Surrogate-model predictions

tetragonal ZrO2, He_i(0)
functional: ML-predicted HSE06
migration barrier: 1.15 eV

Sc2O3 [Ia-3], Cu migration by the vacancy mechanism, bixbyite, on Sc's site, paired with a vacancy of Sc, charge -5
functional: ML-r2SCAN
migration barrier: 2.19 eV

ZnSe [F-43m], 0 state of S_Se + V_Se complex, zinc-blende
functional: ML-r2SCAN
migration enthalpy: 2.22 eV

SiC, Sr_Si + V_Si complex [+2], 3C
functional: surrogate r2SCAN
migration barrier: 5.27 eV

Ga2O3, vacancy-mediated As_O (V_O partner) in the +1 charge state, β-phase
functional: ML-r2SCAN
long-range migration barrier: 2.73 eV

C, interstitial Cd atom with charge +2, diamond-cubic
functional: ML-r2SCAN
migration barrier: 2.86 eV

TiO2, Ca_Ti with a neighbouring V_Ti in the -6 charge state, rutile
functional: ML-r2SCAN
kinetic barrier to long-range diffusion: 1.9 eV

zinc-blende CdTe, +1 state of W in interstitial configuration
functional: ML-predicted r2SCAN
migration enthalpy: 0.85 eV

Al2O3 [R-3c], Nb migration by the vacancy mechanism, corundum, on Al's site, paired with a vacancy of Al, charge -1
functional: surrogate r2SCAN
hopping barrier for long-range diffusion: 2.83 eV

rutile SnO2, interstitial Re carrying total charge +3
functional: ML-estimated r2SCAN
rate-limiting migration barrier: 1.5 eV

Si2N2O, diffusing I interstitials with charge +3, orthorhombic
functional: estimated r2SCAN
activation energy for migration: 1.29 eV

Y3Al5O12, Cr atom at an interstitial site with charge +2, garnet
functional: estimated HSE06
migration barrier: 0.92 eV